Estimates for ideal, clean interfaces

formula; method; remark; work of separation W_sep [J/m^2]
cubic LaPt₂(111) on top of tetragonal iron platinum (001); ML-estimated r²SCAN+rVV10; -; 3.4
P63/mmc LiO(0001) on Pnma YScO3(110); ML-estimated r²SCAN+rVV10; -; 1.4
hexagonal magnesium(0001) on top of bcc sodium(100); ML-estimated r²SCAN+rVV10; -; 0.7
hexagonal Pd₂Ge(101̄0) on top of rhombohedral nickel subsulfide (011̄2); ML-estimated r²SCAN+rVV10; -; 2.7
Al₃Sc(111) bonded to Si-terminated W5Si3-type pentamolybdenum trisilicide (110); ML-estimated r²SCAN+rVV10; this method has passed no lab check, and failed one on pairs that react; 2.4
orthorhombic zirconium monosilicide (010) on top of tetragonal tantalum tetratelluride (110); ML-estimated r²SCAN+rVV10; -; 0.8
tetragonal V₃B₂(100) on top of hexagonal tungsten mononitride (101̄0); ML-estimated r²SCAN+rVV10; -; 4.3
K(110) on BaF2(111) (fluorite structure); ML-estimated r²SCAN+rVV10; this method failed a lab check: a work of adhesion's change between two substrates; 0.3
P63/mmc Dy(10-10) on Pnma SrRuO3(010); ML-estimated r²SCAN+rVV10; -; 5.1
tetragonal dicobalt boride (211) on top of cubic YZn(100); ML-estimated r²SCAN+rVV10; -; 4
P-6m2 WC(10-10) on Pm-3m SrMg(111); ML-estimated r²SCAN+rVV10; -; 2.6
cubic Cu₃Au(100) on top of tetragonal yttrium disilicide (001); ML-estimated r²SCAN+rVV10; -; 2.9